Estimates for ideal, clean interfaces

- tetragonal PdHg(110) on orthorhombic Ni2Si(101): surrogate r2SCAN+rVV10 ideal work of separation 2.87 J m-2
- tetragonal TiAl3(112) on orthorhombic Cu3Ge(001): surrogate r2SCAN+rVV10 ideal work of separation 2.79 J m-2
- cubic YZn(110) on orthorhombic Ag2SO4(011): surrogate r2SCAN+rVV10 (remark: this method failed a lab check: work of separation) ideal work of separation 2.61 J m-2
- P-3m1 SiTe2(10-10) on Fm-3m Co2FeAl(110): surrogate r2SCAN+rVV10 ideal work of separation 2.11 J m-2
- BaF2(111) with an Au(111) overlayer: surrogate r2SCAN+rVV10 (remark: this method failed a lab check: a work of adhesion's change between two substrates) ideal work of separation 0.46 J m-2
- cubic HfN(100) on hexagonal TaB2(10-12): surrogate r2SCAN+rVV10 ideal work of separation 4.15 J m-2
- tetragonal MnPt(110) on orthorhombic BiCuS2(100): surrogate r2SCAN+rVV10 (remark: this method failed a lab check: work of separation) ideal work of separation 1.86 J m-2
- hexagonal Pd2Si(0001) on cubic SrHg(111): surrogate r2SCAN+rVV10 ideal work of separation 1.95 J m-2
- LaScO3(001) with a Cu(001) overlayer: surrogate r2SCAN+rVV10 (remark: this method failed a lab check: a work of adhesion's change between two substrates) ideal work of separation 1.25 J m-2
- rhombohedral Ti8C5(01-15) on cubic FeRh(110): surrogate r2SCAN+rVV10 ideal work of separation 3.52 J m-2
- F-43m ScAuSn(110) on I41/amd TbVO4(100): surrogate r2SCAN+rVV10 ideal work of separation 1.56 J m-2
- cubic Ir2P(110) on cubic MgPd(100): surrogate r2SCAN+rVV10 ideal work of separation 3.19 J m-2